Estimated by a model fitted to DFT

Task: estimate the estimated r²SCAN result for V_Si-mediated Nb_Si diffusion in 3C-SiC (charge state -1).
Answer: migration barrier 4.52 eV

Q: What does ML-predicted HSE give for interstitial C diffusion in zinc-blende CdTe (charge state +2)?
A: The migration barrier is 0.95 eV.